# Surrogate-model predictions (not first-principles results)

Crystal  Space group  Functional  Result
Pd$_3$WS$_6$  R3, No. 146  ML-DFT-r2SCAN  shear modulus 18.4 GPa
Ni4Be5Si2  P-3m1  ML-DFT-r2SCAN  plasma frequency 5.47 eV